Machine-learning estimates, not calculations

monoclinic HfO2 (P21/c), In on the Hf sublattice next to a single La atom replacing Hf by ML-predicted HSE06 → reaction energy gain for In_Hf(0) + La_Hf(0) → In_Hf–La_Hf(0) 1.25 eV